Properties predicted by machine learning for real and hypothetical materials (not simulated directly).

IrPtSi$_2$Sr in No. 119 was studied in ML-DFT (r2SCAN), where its mean atomic volume equals 18.2 Å^3/atom.
Within ML-DFT (r2SCAN), CrIr$_2$ in No. 12 is found to have a mean atomic volume of 13.6 Å^3/atom.
CsAl3SiSb2 in P42/mmc was studied in ML-hybrid DFT (HSE06), where its mean atomic volume equals 29.7 Å^3/atom.
P$_2$Rb$_3$S$_8$Sm in No. 14 was studied in ML-r2SCAN+rVV10, where its mean atomic volume equals 26.6 Å^3/atom.